Estimates for ideal, clean interfaces

1. I4/mmm Pr2O2Te(101) on P-421m BaS3(101): ML-estimated r2SCAN+rVV10 work of separation 0.76 J/m^2
2. I41/amd WB(001) on Fd-3m LiZn(111): ML-estimated r2SCAN+rVV10 work of separation 2.12 J/m^2